A fitted model's guesses:

tetragonal Cr$_{2}$CoBa (I4/mmm) by ML-r2SCAN → daylight through a 10 nm film 27.5 %
Sc2B5Sb2Pd4Au6 (Cmc21) by ML-r2SCAN → daylight through a 10 nm film 24.0 %
tetragonal ZrAlGe (P4/nmm) by ML-r2SCAN → daylight through a 10 nm film 20.8 %
trigonal La$_{3}$Zn$_{4}$Ag$_{2}$Pd$_{2}$ (P-31m) by ML-r2SCAN → daylight through a 10 nm film 35.3 %
orthorhombic Ta$_{3}$Rh$_{5}$ (Cmmm) by ML-r2SCAN → daylight through a 10 nm film 14.5 %
monoclinic Y$_{2}$MnBi$_{5}$O (C2/m) by ML-r²SCAN+rVV10 → daylight through a 10 nm film 23.6 %
monoclinic LuPtAg (C2/m) by ML-r2SCAN → daylight through a 10 nm film 32.5 %
tetragonal Ca$_{4}$ScBe$_{2}$InPd$_{12}$ (I-4) by ML-r2SCAN → daylight through a 10 nm film 27.6 %
cubic TaZn$_{3}$Cu$_{2}$Ir$_{6}$ (Pm-3m) by ML-r2SCAN → daylight through a 10 nm film 21.2 %
tetragonal Sr$_{2}$Pt$_{3}$SnGe$_{4}$ (P-4m2) by ML-r2SCAN → daylight through a 10 nm film 30.6 %
YPtFe4 (F-43m) by ML-r2SCAN → daylight through a 10 nm film 20.8 %
Rh5InAl4 (P4/mmm) by ML-r2SCAN → daylight through a 10 nm film 30.6 %
tetragonal Hf$_{4}$Cu$_{3}$Mg (I4/mmm) by ML-r2SCAN → daylight through a 10 nm film 25.9 %
trigonal Hf$_{2}$Sc$_{5}$ZnPd$_{4}$ (P-3m1) by ML-r2SCAN → daylight through a 10 nm film 37.4 %
rhombohedral Y$_{2}$Pd$_{12}$Mg$_{5}$ (R-3m) by ML-r2SCAN → daylight through a 10 nm film 26.2 %
RuNi9Zr2 (P4/mmm) by ML-r2SCAN → daylight through a 10 nm film 12.7 %
tetragonal Eu$_{2}$Pd$_{2}$BiAs (I4mm) by ML-r²SCAN+rVV10 → daylight through a 10 nm film 36.0 %
tetragonal BaMgZr$_{2}$Sn (I-4m2) by ML-r2SCAN → daylight through a 10 nm film 26.2 %
hexagonal Zr$_{2}$Ga$_{3}$C$_{4}$ (P6$_{3}$/mmc) by ML-r2SCAN → daylight through a 10 nm film 42.7 %
rhombohedral Sc$_{2}$Zn$_{16}$Ag (R3m) by ML-r2SCAN → daylight through a 10 nm film 16.2 %
tetragonal Ti$_{3}$Ga$_{2}$Pd$_{5}$Pb$_{5}$ (I-4c2) by ML-r2SCAN → daylight through a 10 nm film 18.1 %
tetragonal Ba$_{2}$RbPd$_{3}$Bi$_{4}$ (P-4m2) by ML-r²SCAN+rVV10 → daylight through a 10 nm film 53.9 %
hexagonal V$_{3}$Pd$_{2}$Ga$_{3}$ (P-62m) by ML-r2SCAN → daylight through a 10 nm film 19.7 %
hexagonal Zr$_{3}$Ag$_{4}$Si$_{2}$ (P-62m) by ML-r2SCAN → daylight through a 10 nm film 22.2 %